Estimated by a model fitted to DFT

[surrogate r2SCAN+rVV10] TmIn₃(100) on BaS(100) (remark: this method failed a lab check: work of separation): work of separation = 1.06 J/m²
[surrogate r2SCAN+rVV10] PtCoO₂(01-12) on LuTaO₄(010) (remark: this method failed a lab check: work of separation): work of separation = 0.84 J/m²
[surrogate r2SCAN+rVV10] CaTi₂O₄(021) on TaRu(111): work of separation = 3.82 J/m²
[surrogate r2SCAN+rVV10] KBr(110) on ScN(100): work of separation = 0.32 J/m²
[surrogate r2SCAN+rVV10] Sr₂Nb₅O₉(001) on VB₂(10-12): work of separation = 2.88 J/m²
[surrogate r2SCAN+rVV10] Pnma Ir3Si4(100) on Pm-3m YPt3(100): work of separation = 4.59 J/m²
[surrogate r2SCAN+rVV10] Y₂BiO₂(001) on MgAl₂O₄(110) (remark: this method failed a lab check: work of separation): work of separation = 1.53 J/m²
[surrogate r2SCAN+rVV10] CoSi(110) on Ni(110): work of separation = 4.79 J/m²
[surrogate r2SCAN+rVV10] NiAs(10-10) on Co₂FeAl(111): work of separation = 3.34 J/m²
[surrogate r2SCAN+rVV10] Cr(100) on RbO(001) (remark: this method failed a lab check: work of separation): work of separation = 0.34 J/m²
[surrogate r2SCAN+rVV10] MoB(001) on RbDyO₂(10-14) (remark: this method failed a lab check: work of separation): work of separation = 0.96 J/m²
[surrogate r2SCAN+rVV10] SnS₂(0001) on SnO(001): work of separation = 0.25 J/m²